Ga8O24V7Zn (Immm)
functional: ML-r²SCAN+U
energetic preference for ferromagnetism over the lowest-lying alternative ordering: -2 meV per magnetic atom